Estimates, from a fitted model

# ML-estimated elastic constant C11 [GPa]; ML-estimated average atomic volume [Å³]; ML-estimated thermal conductivity κ [W/(m K)]
Ni0.6Cu0.4 = 250 11.22 110
Im-3m SeNbV = 210 16.47 8
RbLi6Zn3I13 = 19 35.3 0.66
Fm-3m Co0.4Ga0.04Fe0.36Mn0.2 = 220 11.96 41
cobalt monocarbide (CoC) (P2_13) = 400 8.13 15
Er6V23 = 140 16.88 9
LiBr0.9N0.1 = 39 20.5 0.9
HoFe2B2C = 320 10.85 16
Mn4P2O9 = 160 11.81 2.9
MnSb2Pb2S8 = 51 23.8 0.77
Fm-3m Mg2Si0.85Ge0.15 = 120 21.3 4.2
Fm-3m CdH2 = 54 12.05 3.8
Ta3TlF18 = 28 14.98 1.0
Ce8Si3 = 56 27.7 2.7
SrPdF6 = 56 13.29 1.4
fluorine (F) = 6.3 15.15 2.3